All values below are estimates from a machine-learned model of what the named method would give, not calculations or measurements. Some random noise has been added.

The segregation energy per dopant atom obtained with estimated r2SCAN for a single Pd interstitial at the plane of contact between Ti2Cu3 and Si(001) (remark: an idealized interface) is about -2.3 eV.
The table lists the estimated r2SCAN segregation energy (dopant energy at the best interface site minus that inside the semiconductor) for vanadium at an interstitial site at the SiGe(110) face beneath a layer of Cr3Si (A15) (remark: an idealized interface) as about -3.03 eV.
For the solute segregation energy (energy with the dopant at its preferred interface site less that with it in the semiconductor) for an extra Mn atom between lattice sites at the plane of contact between Sr5Ge3 (relaxed from COD 8101451) and Si(110) (remark: an idealized interface), the estimated r2SCAN value is -1.89 eV.
With the estimated r2SCAN functional, the segregation energy (negative when the best interface site is more stable than a site inside the semiconductor) for a substitutional C atom at an interface site in the Ta2C/Si(001) stack (remark: an idealized interface) works out to about -0.7 eV.
We report the estimated r2SCAN bulk-to-interface transfer energy (dopant energy at the best interface site minus that in the semiconductor) for an extra Al atom between lattice sites where Gd3Si5 (AlB2 type with ordered vacancies) meets Ge(110) (remark: an idealized interface) as -2.83 eV.
At the estimated r2SCAN level, the bulk-to-interface segregation energy for a single Mo interstitial in the interfacial region of Fe3Si/Si(111) (remark: an idealized interface) is about -2.27 eV.
The estimated r2SCAN prediction for the best-site segregation energy of interstitial Sc at the junction of VGe2 (CrSi2 type) and Ge(110) (remark: an idealized interface) is about -2.6 eV.
Turning to an interface between LaSi and Ge(110) containing Cu at an interstitial site (remark: an idealized interface), the estimated r2SCAN energy of segregation (dopant at the optimal interface site minus dopant in the semiconductor) amounts to -1.91 eV.
With exchange and correlation described by estimated r2SCAN, the segregation energy per atom (most stable interface position minus a position inside the semiconductor) for the Rh2Si/Si(111) interface with interstitial Li (remark: an idealized interface) is about -1.3 eV.
With the estimated r2SCAN functional, the energy of segregation (dopant at the optimal interface site minus dopant in the semiconductor) for the amorphous Mg0.8Al0.2O1.1/Si(001) interface with the N interstitial (remark: an idealized interface; a learned potential made the glass) works out to -0.8 eV.
The short answer is that the estimated r2SCAN dopant segregation energy (best interface site relative to the semiconductor interior, negative if the interface is preferred) for Zr at an interstitial site at the Si(111) face beneath a layer of Sc5Si3 (remark: an idealized interface) is -1.77 eV.
The estimated r2SCAN prediction for the segregation energy (negative when the best interface site is more stable than a site inside the semiconductor) of S substituting for Si at the buried interface of HfSn-covered SiGe(110) (remark: an idealized interface) is about -3.30 eV.
Using estimated r2SCAN, we find that the segregation energy (best interface site versus semiconductor bulk, negative values favour pile-up) for the Ag_i defect at the buried interface of CoAl-covered Si(001) (remark: an idealized interface) is -2.1 eV.
Turning to a single As atom replacing Si at the Si(110) face beneath a layer of FeB4 (relaxed from COD 1512396) (remark: an idealized interface), the estimated r2SCAN interface segregation energy (lowest-energy interface site minus semiconductor bulk site) amounts to about -0.9 eV.
